Predictions of a model fitted to DFT for materials that may not exist (not simulated directly):

ML-hybrid DFT (HSE06) gives monoclinic CsC6OF5·2H2O (C2/c) a predicted band gap of 4.81 eV.